# A fitted model's guesses (not simulated directly)

We ran ML-r2SCAN+rVV10 with HSE06 band edges on Au(001) on MgTiO3(0001) (ilmenite structure) and found that its Ec − EF at the interface is 3.1 eV.
We ran ML-r2SCAN+rVV10 on C8F6In2O4 (C2221) and found that its me* is 2.3 mₑ.
We ran ML-HSE06 with spin–orbit coupling on the junction between InAs1−xPx (x = 0.4375) and GaSb on a (001) In0.125Al0.875Sb substrate (remark: this method failed a lab check) and found that its hole barrier from InAs0.5625P0.4375 into GaSb is -0.6 eV.
We ran ML-r2SCAN+rVV10 on a-C0.92H0.08 (3.084 g/cc) (remark: a learned potential made the glass) and found that its per-atom formation energy is 0.6 eV atom⁻¹.
We ran ML-r2SCAN on Pb5HfTi4O15 (#146) and found that its high-frequency dielectric constant ε∞ (r2SCAN) is 6.2.
When Nb4CGe3 (#194) is calculated with ML-PBEsol, the bulk modulus B0 is 193 GPa.
When a neutral tin vacancy (VSn) in La2Ti3Al4Sn (#115) (Sn-rich) is calculated with ML-r2SCAN, the formation enthalpy is 2.4 eV.
We ran ML-HSE06 on CuMn2Se3 (#139) and found that its predicted energy gap is 0.0 eV.
When LiBaLuO3 (Cmcm) is calculated with ML-HSE06, the predicted energy gap is 4.5 eV.
When LiCaAlZn2Ge4 (P-3m1) is calculated with ML-r2SCAN, the modulus of elasticity in shear is 38 GPa.
We ran ML-r2SCAN on Rh3MgFe4 (#123) and found that its modulus of elasticity in shear is 74 GPa.
When a LaZn5 (0001)/Ti (10-11) stack, lattice match 3 is calculated with ML-r2SCAN+rVV10 (remark: this method failed a lab check), the work of separation is 3.8 J m-2.
We ran ML-r2SCAN+rVV10, from the Fermi surface on Zn7In7Te3Pd2 (#123) and found that its ⟨ωp⟩ is 4.5 eV.
When Ca2MgZrS5 (#36) is calculated with ML-HSE06, the high-frequency dielectric constant is 5.7.
We ran ML-r2SCAN with HSE06's shift on a-As47Ge27S26 (remark: a learned potential made the glass; this method failed a lab check) and found that its predicted Tauc gap energy ET is 0.9 eV.
When VH32C32I3N4O4 (P-1) is calculated with ML-r2SCANh, the high-frequency dielectric constant is 3.1.
When a Sc2Pt2In(111) slab (#127) is calculated with ML-r2SCAN, the r2SCAN Ead(CO) is -1.5 eV.
When a Zr6TiO(100) slab (#2) is calculated with ML-r2SCAN, the surface energy σ is 1.8 J m-2.
When Sn4SeTe3 (#6) is calculated with ML-r2SCAN and r2SCAN+rVV10, the ε(0) is 52.
When B16Cr84 metallic glass is calculated with ML-r2SCAN (remark: a learned potential made the glass), the per-atom formation energy is 0.3 eV atom⁻¹.
When Rb3N6S (#11) is calculated with ML-PBEsol, the predicted energy gap is 0.0 eV.
When Rh2Au (#123) is calculated with ML-r2SCAN, the room-temperature resistivity is 10 micro-ohm cm.
When Cmc21 HfGeTe4(010) on Pmc21 ScAlN2(110) [wurtzite (10-10)] is calculated with ML-r2SCAN+rVV10 with HSE06 band edges, the hole barrier from HfGeTe4 into ScAlN2 is 1.3 eV.
When the junction between SrHfO3 and LaxBi1−xInO3 (x = 0.5) on a (001) NaTa0.5Sb0.5O3 substrate is calculated with an ML model of a dielectric-dependent hybrid with spin–orbit coupling (remark: this method failed a lab check), the electron barrier from SrHfO3 into La0.5Bi0.5InO3 is -1.1 eV.